Estimated by a model fitted to DFT

ML-predicted r2SCAN+rVV10 predicts that I222 Ag2BaSnS4 (001) grown on R-3m RbLaS2 (0001) has a work of separation (WoS) of 0.24 J/m2.
ML-predicted r2SCAN+rVV10 gives the GeO2 (101) (rutile type)–Rh (111) interface (remark: this method failed a lab check: a work of adhesion's change between two substrates) an interfacial cleavage energy of 1.68 J/m2.
ML-predicted r2SCAN+rVV10 predicts that I4/mmm In (001) grown on R3m BaTiO3 (11-20) (remark: this method failed a lab check: work of separation) has a work of separation (WoS) of 0.68 J/m2.
ML-predicted r2SCAN+rVV10 gives P63/mmc Ti(0001) on Pm-3m ScAl3(111) a work of separation (WoS) of 3.8 J/m2.
ML-predicted r2SCAN+rVV10 gives Pm-3m Ti3InN (100) grown on Cmcm Sr2Ta2O7 (010) (remark: this method failed a lab check: work of separation) a work of separation (WoS) of 1.5 J/m2.
ML-predicted r2SCAN+rVV10 gives Fm-3m Rb2PtCl6 (110) grown on F-43m AlAs (110) a work of separation (WoS) of 0.44 J/m2.
ML-predicted r2SCAN+rVV10 gives P-31m Ta2N(11-2-1) on R32 Ni3Se2(01-12) a work of separation (WoS) of 2.55 J/m2.
ML-predicted r2SCAN+rVV10 predicts that P4/nmm Ba2OTe(001) on Fm-3m TmN(100) has a work of separation (WoS) of 0.42 J/m2.
ML-predicted r2SCAN+rVV10 gives Cc Cu2GeSe3 (010) grown on P31c Si3N4 (10-10) a work of separation (WoS) of 1.24 J/m2.
ML-predicted r2SCAN+rVV10 predicts that F-43m GaSb (111)A grown on Pnma TlAgTe (001) has a work of separation (WoS) of 0.65 J/m2.
ML-predicted r2SCAN+rVV10 gives P63/mmc Cd (10-10) grown on I41md TaAs (103) a work of separation (WoS) of 1.16 J/m2.
ML-predicted r2SCAN+rVV10 predicts that Pm-3m VIr3 (111) grown on Pm-3m LaZn (110) has a work of separation (WoS) of 3.58 J/m2.
ML-predicted r2SCAN+rVV10 predicts that Pm-3m Ti3InN (100) grown on F-43m CdTe (100) (remark: this method failed a lab check: work of separation) has a work of separation (WoS) of 1.77 J/m2.
ML-predicted r2SCAN+rVV10 predicts that I4/mmm In(001) on I41md TaAs(001) has a work of separation (WoS) of 2.99 J/m2.
ML-predicted r2SCAN+rVV10 gives P6/mmm SrAg5(0001) on P4/nmm PbClF(001) (remark: this method failed a lab check: work of separation) a work of separation (WoS) of 0.53 J/m2.
ML-predicted r2SCAN+rVV10 gives the Ti-ended 211 MAX-type Ti2GaC (0001)–Ir (001) interface (remark: this method has passed no lab check, and failed one on pairs that react) an interfacial cleavage energy of 6.91 J/m2.
ML-predicted r2SCAN+rVV10 gives the fluorite-type SrF2 (110)–CuZn (110) interface (remark: this method failed a lab check: a work of adhesion's change between two substrates) an interfacial cleavage energy of 0.4 J/m2.
ML-predicted r2SCAN+rVV10 gives C2/m NbAs2(10-1) on P63/mmc Ti2GaN(0001) a work of separation (WoS) of 3.4 J/m2.
ML-predicted r2SCAN+rVV10 predicts that P63/mmc Ru (0001) grown on Fm-3m HfN (100) has a work of separation (WoS) of 3.46 J/m2.
ML-predicted r2SCAN+rVV10 gives Pm-3m MgAg (100) grown on Pnma NiSi (011) a work of separation (WoS) of 2.44 J/m2.
ML-predicted r2SCAN+rVV10 gives I4/mmm Pt2Si (101) grown on P-3m1 ZrSe2 (0001) (remark: this method failed a lab check: work of separation) a work of separation (WoS) of 0.73 J/m2.
ML-predicted r2SCAN+rVV10 gives P6/mmm YSi2(11-20) on P-1 CaGe2O5(010) (remark: this method failed a lab check: work of separation) a work of separation (WoS) of 0.75 J/m2.
ML-predicted r2SCAN+rVV10 predicts that P63/mmc Ti2GaN (0001) grown on R-3m KLaO2 (10-14) (remark: this method failed a lab check: work of separation) has a work of separation (WoS) of 0.93 J/m2.
ML-predicted r2SCAN+rVV10 predicts that Cmcm Pd3S (001) grown on P4/nmm Ta2Se (001) has a work of separation (WoS) of 1.2 J/m2.
ML-predicted r2SCAN+rVV10 gives Pnnm FeAs2 (101) grown on I-42m Cu2ZnSiTe4 (001) a work of separation (WoS) of 1.05 J/m2.
ML-predicted r2SCAN+rVV10 predicts that R-3m Y2C (0001) grown on Pa-3 PtP2 (100) (remark: this method failed a lab check: work of separation) has a work of separation (WoS) of 3.35 J/m2.
ML-predicted r2SCAN+rVV10 predicts that the MnP-type PtSi (111)–Pt (001) interface (remark: this method has passed no lab check, and failed one on pairs that react) has an interfacial cleavage energy of 3.89 J/m2.
ML-predicted r2SCAN+rVV10 predicts that Fm-3m Pt (111) grown on P4/mmm FePt (001) has a work of separation (WoS) of 5.05 J/m2.
ML-predicted r2SCAN+rVV10 predicts that Pm-3m ScRh3 (110) grown on I4/mmm Bi2O2Se (103) (remark: this method failed a lab check: work of separation) has a work of separation (WoS) of 2.07 J/m2.
ML-predicted r2SCAN+rVV10 gives Pm-3m SrTl (111) grown on Fm-3m K2Te (111) (remark: this method failed a lab check: work of separation) a work of separation (WoS) of 0.65 J/m2.
ML-predicted r2SCAN+rVV10 predicts that Fm-3m HfN (100) grown on Fm-3m NaCl (100) (remark: this method failed a lab check: work of separation) has a work of separation (WoS) of 0.43 J/m2.
ML-predicted r2SCAN+rVV10 predicts that P4/mmm CuAu (110) grown on I4/mcm Hf2Ge (211) has a work of separation (WoS) of 3.26 J/m2.